Estimates, from a fitted model

# ML-estimated thermal conductivity [W/(m K)]; ML-estimated hardness [GPa]
In0.75B0.25N | 14.8 10
CsCe2Se6 | 0.90 1.9
Ce6Fe6O17 | 5.4 7.9
GeH2 | 7.9 1.6
Ni4Zr3S10 | 2.31 3.6
Sr6ZnIr3S13 | 1.14 3.5
ZnBiSeO (P4/nmm) | 1.21 1.7
ZnCo2Pd2O5 | 10.7 6.9
CsBiSCl2 | 0.495 0.63
Al2GeO5 | 8.5 11
BaInBi2 | 7.9 0.9
InP0.1Sb0.9 | 5.01 2.7
YbIrIn | 14.3 4.7
CuCo0.32Sn1.68S4 | 1.14 2.9
SnMnCdS4 (Fdd2) | 1.70 2.3
NbSnBr7 | 0.60 0.78
GeBe5 (P6/mmm) | 38.2 10
K2PdSe2 | 1.68 1.4
Ti0.81Mg0.19O2 | 4.01 9
KAsS2 | 1.51 0.57
CaFe2NiSO8 | 3.25 5.9
Rb2Ga3Ag3Pd3Se10 | 0.55 1.9
MgSiN2Yb0.016Lu0.004O0.03 | 18.2 17
Ba3GeO7 | 1.42 4.2
O0.95N0.05 | 1.64 1.0
CeP2C2O8 | 3.24 5.9
Cs3Ti2P5O18 | 1.77 5.6
BiAsCSe2 | 1.12 1.4
NaAg2I3 | 0.188 0.37
Rb0.3K0.7Cl | 2.86 0.11
TbTlSe3 | 0.77 1.4
Li5Se4Tl | 1.20 1.2